{"compound": "Pt₃Sc on a-ZrO₂", "method": "ML-r2SCAN", "remark": "a learned potential made the glass; this method failed a lab check", "effective work function [eV]": 4.48}
{"compound": "Si3Al on amorphous ZrO2", "method": "ML-r2SCAN", "remark": "a learned potential made the glass; this method failed a lab check", "effective work function [eV]": 3.68}
{"compound": "Zr₃Ta on a-SiO₂", "method": "ML-r2SCAN", "remark": "a learned potential made the glass; this method failed a lab check", "effective work function [eV]": 3.67}
{"compound": "crystalline Al3Co on amorphous Al2O3", "method": "ML-r2SCAN", "remark": "a learned potential made the glass; this method failed a lab check", "effective work function [eV]": 3.66}
{"compound": "Pb₃Sc on a-Al₂O₃, interfacial oxygen 7 nm⁻²", "method": "ML-r2SCAN", "remark": "a learned potential made the glass; this method failed a lab check", "effective work function [eV]": 4.64}
{"compound": "crystalline WZrN₂ on a-Al₂O₃, interfacial oxygen 4.5 nm⁻²", "method": "ML-r2SCAN", "remark": "a learned potential made the glass; this method failed a lab check", "effective work function [eV]": 4.70}
{"compound": "crystalline Ta3Ti on amorphous Al2O3 with 4.5 O/nm² between them", "method": "ML-r2SCAN", "remark": "a learned potential made the glass; this method failed a lab check", "effective work function [eV]": 3.97}
{"compound": "crystalline Zr3WN4 on amorphous ZrO2 with 2 O/nm² between them", "method": "ML-r2SCAN", "remark": "a learned potential made the glass; this method failed a lab check", "effective work function [eV]": 3.63}
{"compound": "TiY on a-HfO₂, interfacial oxygen 4.5 nm⁻²", "method": "ML-r2SCAN", "remark": "a learned potential made the glass; this method failed a lab check", "effective work function [eV]": 3.32}
{"compound": "La3Ti on amorphous HfO2 with 4.5 O/nm² between them", "method": "ML-r2SCAN", "remark": "a learned potential made the glass; this method failed a lab check", "effective work function [eV]": 3.29}
{"compound": "crystalline Fe3Zr on amorphous HfO2 with 4.5 O/nm² between them", "method": "ML-r2SCAN", "remark": "a learned potential made the glass; this method failed a lab check", "effective work function [eV]": 3.99}
{"compound": "crystalline HfMg on amorphous SiO2", "method": "ML-r2SCAN", "remark": "a learned potential made the glass; this method failed a lab check", "effective work function [eV]": 3.46}